Neural-network predictions (not calculations)

According to ML-DFT-HSE06, Nb15O37 [Fmmm, #69] has an estimated E_gap of 0.00 eV.